These calculated values have been blurred a little, so none is exact.

Question: For 1L-PbO/1L-Ca(OH)2, what is the electron barrier from the lower sheet into the upper in approximate r2SCAN+rVV10 with HSE06 band edges? Answer: -0.80 eV.
Approximate HSE06 transition level above valence band (+3/+2) for Zr on Y's site next to a vacancy of O in cubic Y2O3 (Ia-3): 2.7 eV.
The approximate r2SCAN functional places the segregation energy (from the interior of Si0.5Ge0.5) for N substituting for Ge or Si at the Si0.5Ge0.5/Si(111) heterointerface (1.95×10¹⁴ per cm²) (remark: another sort of site lies lower; the alloy is an ordered stand-in) at -0.32 eV.
Note that the approximate r2SCAN+rVV10 work of separation for a NiGe(101) (Pnma)/GeO2(110) (P42/mnm) junction (remark: this method failed a lab check: work of separation) is about 0.96 J/m².
With the approximate HSE06 functional, the binding energy (positive if they attract) (Fermi level at the valence band's top) for a defect pair of H in an interstitial position and C on the N site in c-BN works out to about 0.95 eV.
Density functional theory with approximate r2SCAN puts the upper bound on the migration barrier (in all three dimensions) for migration of the Pt interstitial in θ-Al2O3 (+2 charge state) at about 2.4 eV.
